- Zn8TeSe4S3 [P3m1], S-on-Te antisite defect (STe): ML-HSE06 (remark: further charges may be stable) trap level Et − Ev (+1/0) 0.01 eV